Learned estimates of DFT results for known or invented materials (not first-principles results):

[ML-r2SCAN meta-GGA] Li3P11 [Cm], (33-1) surface: E_vac − E_VBM = 4.71 eV
[ML-r2SCAN meta-GGA] Pr(OH)3 [Cmce], (131) surface (remark: 4f levels left out): E_vac − E_VBM = 5.78 eV
[ML-r2SCAN+U] NiMoO3(113) [Fddd]: E_vac − E_VBM = 5.26 eV
[ML-r2SCAN meta-GGA] CsPdF5(100) [P212121]: E_vac − E_VBM = 7.82 eV
[ML-r2SCAN meta-GGA] NaLaS4(110) [P4/nbm]: E_vac − E_VBM = 4.83 eV
[ML-r2SCAN+rVV10] Hf(GeO3)2(14-50) [R-3]: E_vac − E_VBM = 7.48 eV
[ML-r2SCAN+rVV10] CsK2NbSe4(110) [I-43m]: E_vac − E_VBM = 4.45 eV
[ML-r2SCAN+U] MgMnMo3O8(10-13) [P63mc]: E_vac − E_VBM = 5.06 eV
[ML-r2SCAN meta-GGA] AgLiO(311) [Cmce]: E_vac − E_VBM = 4.54 eV
[ML-r2SCAN meta-GGA] Li4MgN3H3(110) [Imm2]: E_vac − E_VBM = 3.51 eV
[ML-r2SCAN meta-GGA] CuAuSeS3(100) [P21/m]: E_vac − E_VBM = 5.32 eV
[ML-r2SCAN meta-GGA] AlSbO4 [P2/c], (11-1) surface: E_vac − E_VBM = 7.58 eV
[ML-r2SCAN meta-GGA] CdSr2O3(001) [Fddd]: E_vac − E_VBM = 4.08 eV
[ML-r2SCAN meta-GGA] Sr3Al2O6(11-20) [R-3c]: E_vac − E_VBM = 3.54 eV
[ML-r2SCAN meta-GGA] Ca10InNb5O24 [P1], (001) surface: E_vac − E_VBM = 5.16 eV
[ML-r2SCAN meta-GGA] Ag2MnGeTe4(001) [I-42m]: E_vac − E_VBM = 5.11 eV
[ML-r2SCAN+rVV10] MgGa2Te4(0001) [R-3m]: E_vac − E_VBM = 4.73 eV
[ML-r2SCAN+rVV10] CsYS2(10-14) [R-3m]: E_vac − E_VBM = 4.52 eV
[ML-r2SCAN meta-GGA] KBiBeF6(010) [P21/m]: E_vac − E_VBM = 8.03 eV
[ML-r2SCAN+rVV10] Ho2TeS2(013) [Fddd] (remark: 4f levels left out): E_vac − E_VBM = 5.45 eV
[ML-r2SCAN+rVV10] CsK2YV2O8(0001) [P-3m1]: E_vac − E_VBM = 6.17 eV
[ML-r2SCAN meta-GGA] cubic K2Cd2(SO4)3(100): E_vac − E_VBM = 6.74 eV
[ML-r2SCAN meta-GGA] Pb2BiVO6(010) [Cmc21]: E_vac − E_VBM = 6.42 eV
[ML-r2SCAN+U+rVV10] DyTi2InO6(101) [C2] (remark: 4f levels left out): E_vac − E_VBM = 5.31 eV